Machine-learning estimates, not calculations

ML-HSE06 hybrid DFT gives Sb_Si–Se_Si in Si a complex binding energy (neutral defects, energy cost of separating the pair) of 0.78 eV.
ML-HSE06 hybrid DFT gives W on In's site next to interstitial In in bixbyite In2O3 (Ia-3) a complex binding energy (neutral defects, energy cost of separating the pair) of 0.25 eV.
estimated HSE06 hybrid DFT gives La_Zr–S_O in Hf1 O4 Zr1 (Pc) (alloy in an ordered configuration) a complex binding energy (La_Zr′ + S_O′ → (La_Zr-S_O)′′, energy cost of separating the pair) of 0.24 eV.
ML-predicted HSE06 hybrid DFT predicts that Be_In–Sr_In in In1 P1 has a complex binding energy (Be_In′ + Sr_In^{•} → (Be_In-Sr_In)^{×}, energy cost of separating the pair) of 0.71 eV.
ML-estimated HSE06 hybrid DFT predicts that Br on Si's site next to F on C's site in 4H-SiC (P63mc) (remark: shallow levels aren't counted) has a (3+/2+) CTL above the VBM of 0.54 eV.
estimated HSE06 hybrid DFT gives F on O's site next to interstitial Cr in wurtzite BeO (P63mc) a complex binding energy (neutral defects, energy cost of separating the pair) of 2.22 eV.
ML-r2SCAN meta-GGA predicts that migration of the antimony interstitial in bixbyite Sc2O3 (Ia-3) (charge state +3) has a migration barrier of 1.85 eV.
surrogate HSE06 hybrid DFT gives Fe_Ga–Y_Ga in Ga1 N1 a complex binding energy (Fe_Ga′ + Y_Ga^{×} → (Fe_Ga-Y_Ga)′, energy cost of separating the pair) of 0.13 eV.
ML-predicted HSE06 hybrid DFT gives Se_O–Cu_i in hexagonal La2O3 (P-3m1) a complex binding energy (E_F at the CBM, energy cost of separating the pair) of 0.67 eV.
surrogate HSE06 hybrid DFT gives Li_Ga–Ti_Zn in Ga1 In1 O4 Zn1 (P2/m) (alloy in an ordered configuration) a complex binding energy (E_F at the CBM, energy cost of separating the pair) of 1.61 eV.
ML-predicted HSE06 hybrid DFT predicts that Cu_Ge–N_O in rutile GeO2 (P42/mnm) (remark: shallow levels aren't counted) has a (2+/0) CTL above the VBM of 1.46 eV.
ML-predicted HSE06 hybrid DFT predicts that Ag on Zr's site next to Cd on Zr's site in ZrSiO4 (I41/amd) has a complex binding energy (Ag_Zr′′′ + Cd_Zr′′ → (Ag_Zr-Cd_Zr)′′′′′, energy cost of separating the pair) of -1.58 eV.
ML-estimated HSE06 hybrid DFT predicts that interstitial Be next to interstitial Cu in monoclinic HfO2 (P21/c) (remark: shallow levels aren't counted) has a (3+/+) CTL above the VBM of 3.97 eV.
ML-HSE06 hybrid DFT gives Ta_Al–v_O in α-Al2O3 a complex binding energy (neutral defects, energy cost of separating the pair) of 1.8 eV.
ML-HSE06 hybrid DFT gives Bi_Si–N_Si in zinc-blende SiGe (alloy in an ordered configuration) (remark: shallow levels aren't counted) a (+/0) CTL above the VBM of 0.29 eV.
estimated HSE06 hybrid DFT predicts that As_La–Ni_i in rhombohedral LaAlO3 has a complex binding energy (As_La^{••} + Ni_i^{••} → (As_La-Ni_i)^{••••}, energy cost of separating the pair) of 0.41 eV.